crystal & space group & method & permittivity at 633 nm (ε2) \\
\hline
Ti$_{5}$Mn$_{2}$Pd$_{5}$Ru$_{3}$ & #65 & ML-DFT (r2SCAN) & 29 \\
Ru$_{4}$AlZn$_{5}$ & #139 & ML-DFT (r2SCAN) & 14 \\